Cs3Ca6Br10Cl5 (P1, #1) was studied in ML-r²SCAN+rVV10, where its electron effective mass m* equals 0.50 m₀.

Within ML-r²SCAN+rVV10, RbH22C13N7O13 (Fdd2) is found to have an electron effective mass m* of 11.0 m₀.

Cs2SrBiSbS5 (Pnma, #62) was studied in ML-r²SCAN+rVV10, where its electron effective mass m* equals 0.52 m₀.

Cu2ZnF6 (Pnnm, #58) was studied in ML-r2SCAN, where its electron effective mass m* equals 20.2 m₀.

Within ML-r²SCAN+U, Mg2MnSiO6 (P21, #4) is found to have an electron effective mass m* of 3.4 m₀.

ZrPbMo2O6 (R3, #146) was studied in ML-r²SCAN+U, where its electron effective mass m* equals 1.95 m₀.

NdHfSbO6 (P312, #149) was studied in ML-r2SCAN, where its electron effective mass m* equals 0.60 m₀.

Within ML-r²SCAN+U, BaMgTiVF11 (P21/m, #11) is found to have an electron effective mass m* of 44 m₀.

TbGdSiCl2 (P2/c, #13) was studied in ML-r²SCAN+rVV10, where its electron effective mass m* equals 0.39 m₀.

Within ML-r²SCAN+rVV10, S6H2F4 (P21/c, #14) is found to have an electron effective mass m* of 1.89 m₀.

Within ML-r²SCAN+rVV10, Ba2CaCoO2Te2 (P3m1, #156) is found to have an electron effective mass m* of 5.4 m₀.

AuIrSe2 (R-3m, #166) was studied in ML-r2SCAN, where its electron effective mass m* equals 0.29 m₀.

Within ML-r2SCAN, SrIrSbO6 (P-31c, #163) is found to have an electron effective mass m* of 11.2 m₀.

CdV7F16 (P21212, #18) was studied in ML-r²SCAN+U+rVV10, where its electron effective mass m* equals 0.66 m₀.

La3MoSi6O18 (P3, #143) was studied in ML-r²SCAN, over all directions, where its electron effective mass m* equals 16.3 m₀.

CsYbMo2O8 (Pbcn) was studied in ML-r2SCAN, where its electron effective mass m* equals 43 m₀.

Within ML-r²SCAN, without spin-orbit coupling, over all directions, Li2Se2O7 (P-1) is found to have an electron effective mass m* of 0.74 m₀.

Pb2FeNbO6 (R3, #146) was studied in ML-r²SCAN+U, where its electron effective mass m* equals 9.7 m₀.

CsGeSbO5 (Pna21, #33) was studied in ML-r2SCAN, where its electron effective mass m* equals 0.39 m₀.

SrBiO(GaO3) (Pmm2, #25) was studied in ML-r2SCAN, where its electron effective mass m* equals 0.60 m₀.

Cs3TeH2 (P-3, #147) was studied in ML-r2SCAN, where its electron effective mass m* equals 0.60 m₀.

LiPd2AtO6 (P-1, #2) was studied in ML-r2SCAN, where its electron effective mass m* equals 1.55 m₀.

C22H20F12HgN4P2 (P-1, #2) was studied in ML-r²SCAN+rVV10, where its electron effective mass m* equals 4.6 m₀.

Within ML-r²SCAN+rVV10, ZrCaSe3 (Pnma, #62) is found to have an electron effective mass m* of 0.71 m₀.

Within ML-r2SCAN, LiNbSe3 (P1) is found to have an electron effective mass m* of 1.08 m₀.

YH(SeO4)2 (Pnnm) was studied in ML-r2SCAN, where its electron effective mass m* equals 0.66 m₀.

C13H14BrNO3S (P-1) was studied in ML-r²SCAN+rVV10, where its electron effective mass m* equals 7.7 m₀.

Pd2PuO6 (P42/mnm, #136) was studied in ML-r2SCAN, where its electron effective mass m* equals 1.65 m₀.

Rb2AsAu (Cmcm, #63) was studied in ML-r²SCAN+rVV10, where its electron effective mass m* equals 0.35 m₀.

Cs4Pa3TaN8 (Ibam) was studied in ML-r2SCAN, where its electron effective mass m* equals 1.23 m₀.

C16H14K2I2S2 (P-1, #2) was studied in ML-r²SCAN+rVV10, where its electron effective mass m* equals 3.3 m₀.

Within ML-r²SCAN+rVV10, C10H12Na2N2O6S8 (P21/c, #14) is found to have an electron effective mass m* of 4.6 m₀.